# Approximate values from a learned model for materials that may not exist (not calculations)

When the (131) surface of CaMgCdTe3 (Cmcm) is calculated with ML-DFT (r2SCAN), the surface energy per unit area is 0.30 J/m^2.